| Compound | Symmetry | Method | Result |
|---|---|---|---|
| titanium chromium platinum nitride TiCr2PtN | P4/mmm | ML-DFT (r2SCAN) | interband imaginary permittivity ε″ at 1.25 eV 25.7 |
| Cs3Rb3Na3HfTe8Cl15 | P-1 | ML-r2SCAN+rVV10 shifted to the HSE06 gap | νd 5.72 |
| Hf4TiPd | R-3m | ML-DFT (r2SCAN) | Fermi-level density of states 0.91 per eV per atom |
| K2Se3 (010)/AgAlO2 (10-10) stack | - | ML-r2SCAN+rVV10 | interface dipole -1.24 eV |